# Surrogate-model predictions

Compound, Theory, Remark, ΦBn [eV]
monolayer Sb2Te3 on WSi2(110), ML-r²SCAN+rVV10 with HSE06 band edges, this method failed a lab check, -0.22